According to ML-DFT (r2SCAN), SrGaAsO (P63mc) (remark: without LO-TO splitting) has a highest-frequency Γ mode without LO–TO splitting of 652 1/cm.

At the ML-r2SCAN+U level, EuO₄P (Cmcm, #63) (remark: without LO-TO splitting) shows a highest-frequency Γ mode without LO–TO splitting of 1117 1/cm.

At the ML-r2SCANh level, MoPO4·H2O (C2/c) (remark: without LO-TO splitting) shows a highest-frequency Γ mode without LO–TO splitting of 3235 1/cm.

According to ML-r2SCANh, Sr3MoO6 (P21/c) (remark: without LO-TO splitting) has a highest-frequency Γ mode without LO–TO splitting of 773 1/cm.

At the ML-DFT (r2SCAN) level, F₆SbTl (R3̄m, #166) (remark: without LO-TO splitting) shows a highest-frequency Γ mode without LO–TO splitting of 643 1/cm.

According to ML-r2SCAN+rVV10, AgCs₃O₂ (Pnnm, #58) (remark: without LO-TO splitting) has a highest-frequency Γ mode without LO–TO splitting of 510 1/cm.

According to ML-DFT (r2SCAN), F₁₂Li₃OS₂Ta₃ (Cm, #8) (remark: without LO-TO splitting) has a highest-frequency Γ mode without LO–TO splitting of 933 1/cm.

At the ML-DFT (r2SCAN) level, Mn2Nb2Al5In5 (Fm-3m) (remark: without LO-TO splitting) shows a highest-frequency Γ mode without LO–TO splitting of 352 1/cm.

At the ML-DFT (r2SCAN) level, Ca₄F₆O (P4₂/nmc, #137) (remark: without LO-TO splitting) shows a highest-frequency Γ mode without LO–TO splitting of 491 1/cm.

According to ML-r2SCAN+rVV10, PbC₄BiH₅S₂ (P1̄, #2) (remark: without LO-TO splitting) has a highest-frequency Γ mode without LO–TO splitting of 3098 1/cm.

At the ML-r2SCAN+rVV10 level, BaBi₂Se₄ (R3̄m, #166) (remark: without LO-TO splitting) shows a highest-frequency Γ mode without LO–TO splitting of 177 1/cm.

At the ML-r2SCAN+rVV10 level, Be5Te4Se (I-4m2) (remark: without LO-TO splitting) shows a highest-frequency Γ mode without LO–TO splitting of 563 1/cm.